Machine-learning estimates, not calculations

| Crystal | System | Method | Result |
|---|---|---|---|
| hafnon (HfSiO4) | Al on Hf's site next to S on O's site | ML-estimated HSE06 | neutral binding energy 2.17 eV |
| bixbyite In2O3 | extra, interstitial Cu atom next to an extra, interstitial H atom | surrogate HSE06 | charge-conserving binding energy for Cu_i(+1) + H_i(+1) → Cu_i–H_i(+2) -0.11 eV |